Machine-learning estimates, not calculations

Task: estimate the ML-HSE06 result for a complex of P on the Hf site and substitutional W on the Zr sublattice in HfZrO4 (space group Pc) (an ordered alloy).
Answer: binding energy (positive if they attract) (P_Hf(+1) + W_Zr(+2) → P_Hf–W_Zr(+3)) 0.48 eV

Q: What does ML-predicted HSE06 give for Sc replacing a Sn atom next to interstitial O in α-SnO (space group P4/nmm)?
A: The association energy for Sc_Sn(+1) + O_i(0) → Sc_Sn–O_i(+1) is 0.67 eV.

Q: What does estimated DFT-HSE06 give for a vanadium interstitial defect next to O on the S site in 2H-moly disulfide?
A: The E_bind for O_S⁰ + vanadiumᵢ⁺¹ → (O_S-vanadiumᵢ)⁺¹ (positive = bound) is 0.2 eV.

Q: What does ML-HSE06 give for phosphorus replacing a zirconium atom paired with an extra, interstitial lithium atom in monoclinic ZrO2 (space group P21/c) (remark: shallow levels aren't counted)?
A: The ε(0/-2) referenced to the valence band edge is 4.52 eV.

Task: estimate the estimated HSE06 result for Al on Hf's site next to Be on Hf's site in hafnon, HfSiO4.
Answer: binding energy (positive if they attract) (between neutral defects) 1.26 eV

Task: estimate the ML-estimated HSE06 result for the Ag_Hf-Si_Hf complex in monoclinic HfO2 (remark: shallow levels aren't counted).
Answer: transition level for +1/0 relative to the VBM 0.51 eV

Task: estimate the surrogate HSE06 result for the nearest-neighbour configuration of the Cl_O substitutional defect and Zn at a site normally held by O in wurtzite ZnO (space group P63mc) (remark: shallow levels aren't counted).
Answer: charge transition level (+2/+1) below the conduction band minimum 0.99 eV

Q: What does surrogate HSE06 give for W on the Ga sublattice in the first coordination shell of the K interstitial in crystalline InGaZnO4, with Ga and Zn ordered in rows (remark: shallow levels aren't counted)?
A: The distance of the +4/+3 level below the conduction band is 1.29 eV.

Q: What does ML-estimated HSE06 give for the As_La-Ga_La pair in hexagonal La2O3 (remark: shallow levels aren't counted)?
A: The transition level above valence band (-4/-6) is 4.76 eV.

Task: estimate the ML-estimated HSE06 result for Zr at a site normally held by Si in the first coordination shell of Se substituting for N in β-Si3N4.
Answer: charge-conserving binding energy for Se_N(-1) + Zr_Si(-1) → Se_N–Zr_Si(-2) 0.65 eV

Q: What does ML-predicted HSE06 give for Ta occupying one Be site paired with a single Sr atom replacing Be at nearest-neighbour distance in wurtzite BeO (remark: shallow levels aren't counted)?
A: The +1/0 ionization level above the VBM is 7.11 eV.

Q: What does ML-HSE06 give for the Cu_i defect and one Cl atom in place of a host N atom side by side in bulk hexagonal BN?
A: The fixed-charge binding energy for Cl_N(+2) + Cu_i(+1) → Cl_N–Cu_i(+3) is -1.63 eV.